Estimated by a model fitted to DFT

- ScRh3(100)/TmTl(110) interface: ML-r²SCAN+rVV10 work of separation 3.83 J/m²